Estimates, from a fitted model

Columns: ML-estimated elastic constant c44 [GPa]; ML-estimated isotropic shear modulus [gigapascals]; ML-estimated total thermal conductivity [W/(m K)]
ZnIF 9 11 1.63
Sr0.95La0.05N2O6 16 13 1.96
NaRbBr<sub>2</sub> 5.8 8 1.43
cubic NbNiPt (Im-3m, no. 229) 120 90 32.7
AlHg<sub>2</sub> 11 12 29.0
LuMn<sub>0.09</sub>Co<sub>0.91</sub>O<sub>3</sub> 100 90 3.58
Te<sub>54</sub>Rh<sub>23</sub>Al<sub>23</sub> 23 22 3.28
KSn<sub>0.7</sub>Ge<sub>0.3</sub>I<sub>3</sub> 6.4 6.2 0.321
Ga<sub>2</sub>N 44 61 28.2
Tl<sub>4</sub>CdCl<sub>12</sub> 6.7 6.8 0.52